Within ML-r²SCAN, BaAg2In3 in C2/m is found to have a colour CIELAB (L*) of 83.9.

MgRhNiSi in F-43m was studied in ML-r²SCAN, where its colour CIELAB (L*) equals 70.2.

Ba2Al4GaSi3 in P-4m2 was studied in ML-r²SCAN, where its colour CIELAB (L*) equals 79.3.

NbNiRu2 in P4/mmm was studied in ML-r²SCAN, where its colour CIELAB (L*) equals 85.0.

Within ML-r²SCAN, VSn4 in Im-3m is found to have a colour CIELAB (L*) of 81.8.

Within ML-r²SCAN, ZrCo2As2Pt in Pm-3m is found to have a colour CIELAB (L*) of 76.3.

Within ML-r²SCAN, Pa8Al4RuRh3 in P42/mmc is found to have a colour CIELAB (L*) of 82.0.

In4Ga2O in I4/mmm was studied in ML-r²SCAN, where its colour CIELAB (L*) equals 89.7.

Within ML-r²SCAN, La5Ir3Ga2 in I213 is found to have a colour CIELAB (L*) of 74.4.

Within ML-r²SCAN, Mg6IrPt5 in Cmmm is found to have a colour CIELAB (L*) of 84.3.

SrPtGe2 in Cmcm was studied in ML-r²SCAN, where its colour CIELAB (L*) equals 71.8.

RhTiWMn in P4mm was studied in ML-r²SCAN, where its colour CIELAB (L*) equals 80.9.

Ba3Zn2CuRh in P63mc was studied in ML-r²SCAN, where its colour CIELAB (L*) equals 77.5.

Ga6Rh5Au in Cmmm was studied in ML-r²SCAN, where its colour CIELAB (L*) equals 75.3.

SrInSi in P-6m2 was studied in ML-r²SCAN, where its colour CIELAB (L*) equals 68.3.

Zn6Tm2As in P-62m was studied in ML-r²SCAN, where its colour CIELAB (L*) equals 81.3.

Nb4Al3Ir2 in C2/m was studied in ML-r²SCAN, where its colour CIELAB (L*) equals 79.3.

Au5Ti9 in R-3m was studied in ML-r²SCAN, where its colour CIELAB (L*) equals 79.8.

SrNiPdSi2 in I-4m2 was studied in ML-r²SCAN, where its colour CIELAB (L*) equals 70.4.

Within ML-r²SCAN, Ba3AgIn3Sn2 in P-62m is found to have a colour CIELAB (L*) of 80.2.

Within ML-r2SCAN+rVV10, Y8GaTe4O3 in R-3m is found to have a colour CIELAB (L*) of 64.5.

Within ML-r²SCAN, Cr3BiC2 in P63/mmc is found to have a colour CIELAB (L*) of 76.8.

Ni8Al2P in Immm was studied in ML-r²SCAN, where its colour CIELAB (L*) equals 80.5.

RuAg2In2 in Pmmn was studied in ML-r²SCAN, where its colour CIELAB (L*) equals 76.2.

SrIrPtF in P4/nmm was studied in ML-r²SCAN, where its colour CIELAB (L*) equals 75.4.

Hf4Cu2S in C2/m was studied in ML-r²SCAN, where its colour CIELAB (L*) equals 75.6.

Within ML-r²SCAN, TaReOsAl in F-43m is found to have a colour CIELAB (L*) of 74.0.

Mg2Rh2Al in C2/m was studied in ML-r²SCAN, where its colour CIELAB (L*) equals 78.5.

Within ML-r²SCAN, ScPdSn in P-62m is found to have a colour CIELAB (L*) of 75.6.

Y10In19Cu8Ru2 in Aem2 was studied in ML-r²SCAN, where its colour CIELAB (L*) equals 80.2.

Mg6LiSn5 in Immm was studied in ML-r²SCAN, where its colour CIELAB (L*) equals 85.2.

Within ML-r²SCAN, Cr3V2S6 in Cmmm is found to have a colour CIELAB (L*) of 61.6.